Machine-learning estimates, not calculations

{"compound": "θ-Al2O3", "space_group": "C2/m", "system": "substitutional C on the O site as a nearest neighbour of substitutional Ga on the O site", "method": "estimated HSE06", "remark": "shallow levels aren't counted", "+7/+5 level, VBM-referenced [eV]": 0.17}
{"compound": "wurtzite GaN", "space_group": "P63mc", "system": "complex of Cd at a Ga site and a C interstitial", "method": "surrogate HSE06", "remark": "shallow levels aren't counted", "+1/0 level, VBM-referenced [eV]": 1.74}
{"compound": "anatase TiO2", "system": "complex of In at a site normally held by Ti and one Te atom in place of a host O atom at nearest-neighbour separation", "method": "ML-predicted HSE06", "remark": "shallow levels aren't counted", "+3/+1 level relative to the VBM [eV]": 1.76}
{"compound": "β-Ga2O3", "space_group": "C2/m", "system": "first-neighbour pair formed by As on the O sublattice and Zn substituting for Ga", "method": "ML-estimated HSE06", "remark": "shallow levels aren't counted", "(+2/0) level measured from the valence band maximum [eV]": 2.25}
{"compound": "3C-carborundum", "system": "pair made of a potassium interstitial and a vanadium interstitial", "method": "ML-predicted hybrid DFT (HSE06)", "remark": "shallow levels aren't counted", "trap level Et − Ev (+/2+) [eV]": 1.45}
{"compound": "zinc-blende GaP", "system": "W in place of one Ga atom paired with a H atom at an interstitial site", "method": "ML-estimated HSE06", "remark": "shallow levels aren't counted", "transition level above valence band (0/-1) [eV]": 1.92}
{"compound": "β-Si3N4", "space_group": "P63/m", "system": "complex of antimony replacing a silicon atom and a K_i interstitial", "method": "estimated HSE06", "remark": "shallow levels aren't counted", "+2/0 level, VBM-referenced [eV]": 2.72}
{"compound": "wurtzite AlN", "space_group": "P63mc", "system": "arsenic replacing an aluminum atom next to sodium substituting for aluminum", "method": "surrogate HSE06", "remark": "shallow levels aren't counted", "transition level above valence band (0/-2) [eV]": 4.12}